Machine-learning estimates, not calculations

We ran estimated hybrid DFT (HSE06) on the complex formed by Sn replacing Zn and Na at an interstitial site in InGaZnO4 (#10) (chemically ordered alloy) and found that its binding energy (positive if they attract) (Sn_Zn(+2) + Na_i(+1) → Sn_Zn–Na_i(+3)) is -0.73 eV.
When V_O-mediated C_O diffusion in θ-Al2O3 (#12) (q = +2) is calculated with estimated DFT (r2SCAN), the migration barrier is 2.76 eV.
We ran ML-predicted hybrid DFT (HSE06) on a vacancy of N next to interstitial C in wurtzite AlN (P63mc) (remark: shallow levels aren't counted) and found that its transition level above valence band (-1/-2) is 5.24 eV.
We ran ML-estimated hybrid DFT (HSE06) on the complex formed by As replacing Ge and Fe at an interstitial site in rutile GeO2 (remark: shallow levels aren't counted) and found that its transition level above valence band (+2/+1) is 2.69 eV.
When the complex formed by Mn replacing Si and Zr replacing Si in beta-Si3N4 (#176) is calculated with ML-predicted hybrid DFT (HSE06) (remark: shallow levels aren't counted), the transition level above valence band (0/-1) is 2.04 eV.
When the complex formed by P replacing In and W replacing In in bixbyite In2O3 is calculated with ML-predicted hybrid DFT (HSE06), the binding energy (positive if they attract) (Fermi level at the conduction band's bottom) is 0.88 eV.
We ran surrogate hybrid DFT (HSE06) on Cl on C's site next to interstitial N in 4H-SiC (P63mc) and found that its binding energy (positive if they attract) (Cl_C(0) + N_i(-1) → Cl_C–N_i(-1)) is 1.36 eV.
We ran ML-predicted hybrid DFT (HSE06) on the complex formed by Be replacing Si and Ca replacing Si in α-quartz SiO2 and found that its binding energy (positive if they attract) (Fermi level at mid-gap) is -0.39 eV.
When the complex formed by C replacing Se and O replacing Se in 2H-WSe2 (#194) is calculated with ML-hybrid DFT (HSE06), the binding energy (positive if they attract) (Fermi level at the valence band's top) is -0.03 eV.
When Cd on Sc's site next to Zr on Sc's site in cubic Sc2O3 (Ia-3) is calculated with estimated hybrid DFT (HSE06), the binding energy (positive if they attract) (Cd_Sc(0) + Zr_Sc(+1) → Cd_Sc–Zr_Sc(+1)) is 0.12 eV.
We ran surrogate hybrid DFT (HSE06) on the complex formed by Li replacing In and Sn replacing In in InP and found that its binding energy (positive if they attract) (between neutral defects) is 1.6 eV.
We ran ML-predicted hybrid DFT (HSE06) on the complex formed by Y replacing Ti and Be at an interstitial site in anatase (TiO2) and found that its binding energy (positive if they attract) (between neutral defects) is 2.84 eV.
We ran ML-hybrid DFT (HSE06) on the complex formed by Ge replacing Hf and N at an interstitial site in ordered Hf0.5Zr0.5O2 (#7) (chemically ordered alloy) and found that its binding energy (positive if they attract) (Ge_Hf(0) + N_i(-1) → Ge_Hf–N_i(-1)) is 0.68 eV.
When the complex formed by substitutional Bi and substitutional Pt in Ge is calculated with estimated hybrid DFT (HSE06), the binding energy (positive if they attract) (Bi_Ge(+1) + Pt_Ge(0) → Bi_Ge–Pt_Ge(+1)) is 0.22 eV.
We ran ML-predicted hybrid DFT (HSE06) on Fe on Ga's site next to Mg on Ga's site in zinc-blende GaP (F-43m) and found that its binding energy (positive if they attract) (between neutral defects) is 0.29 eV.
When the complex formed by F replacing O and Ti replacing Al in rhombohedral perovskite LaAlO3 is calculated with estimated hybrid DFT (HSE06), the binding energy (positive if they attract) (F_O(+1) + Ti_Al(0) + e⁻ → F_O–Ti_Al(0)) is 0.13 eV.
We ran ML-predicted DFT (r2SCAN) on Re_i diffusion in hexagonal La2O3 (#164) (q = 0) and found that its migration barrier is 1.33 eV.
We ran ML-estimated hybrid DFT (HSE06) on the complex formed by C at an interstitial site and an O self-interstitial in monoclinic ZrO2 (#14) (remark: shallow levels aren't counted) and found that its transition level below conduction band (-1/-2) is 1.63 eV.
When the complex formed by Sn replacing Ce and an O vacancy in ceria (CeO2) (#225) is calculated with ML-estimated hybrid DFT (HSE06) (remark: shallow levels aren't counted), the transition level above valence band (+2/0) is 2.68 eV.
We ran surrogate hybrid DFT (HSE06) on the complex formed by F replacing O and Si replacing Zn in ZnO and found that its binding energy (positive if they attract) (Fermi level at the conduction band's bottom) is -1.35 eV.
When Br_i diffusion in ZnTe (q = -1) is calculated with surrogate DFT (r2SCAN), the migration barrier is 0.94 eV.
When the complex formed by F replacing O and Sn replacing Hf in polar orthorhombic HfO2 (#29) is calculated with ML-predicted hybrid DFT (HSE06), the binding energy (positive if they attract) (F_O(+1) + Sn_Hf(0) → F_O–Sn_Hf(+1)) is 0.13 eV.
We ran ML-predicted hybrid DFT (HSE06) on In_i diffusion in ZnSe (q = +1) and found that its migration barrier is 0.96 eV.
We ran ML-estimated hybrid DFT (HSE06) on V_S-mediated F_S diffusion in zinc-blende ZnS (#216) (q = +1) and found that its migration barrier is 2.45 eV.
We ran estimated hybrid DFT (HSE06) on the complex formed by Be replacing Hf and Si on the Hf site in HfSiO4 (#141) and found that its binding energy (positive if they attract) (Be_Hf(-2) + Si_Hf(-2) → Be_Hf–Si_Hf(-4)) is -0.64 eV.
When the complex formed by B replacing Ga and Ni at an interstitial site in GaN is calculated with ML-predicted hybrid DFT (HSE06), the binding energy (positive if they attract) (B_Ga(0) + Ni_i(+2) → B_Ga–Ni_i(+2)) is 1.03 eV.
We ran surrogate hybrid DFT (HSE06) on P migration by the interstitial mechanism in AlAs (F-43m) (zinc-blende, charge +3) and found that its migration barrier is 1.4 eV.
We ran ML-predicted hybrid DFT (HSE06) on the complex formed by K replacing Ga and H at an interstitial site in CuAu-I ordered In0.5Ga0.5As (chemically ordered alloy) (remark: shallow levels aren't counted) and found that its transition level above valence band (0/-1) is 0.14 eV.
When F_i diffusion in Ir is calculated with estimated DFT (r2SCAN), the migration barrier is 1.18 eV.
We ran ML-hybrid DFT (HSE06) on the complex formed by a Ge self-interstitial and H at an interstitial site in zinc-blende Si0.5Ge0.5 (chemically ordered alloy) and found that its binding energy (positive if they attract) (Ge_i(+1) + H_i(-1) → Ge_i–H_i(0)) is 1.37 eV.
We ran ML-estimated DFT (r2SCAN) on C_i diffusion in orthorhombic Si2N2O (#36) (q = +2) and found that its migration barrier is 1.33 eV.
When Hf migration by the interstitial mechanism in GaAs (F-43m) (zinc-blende, charge +2) is calculated with estimated hybrid DFT (HSE06), the migration barrier is 1.87 eV.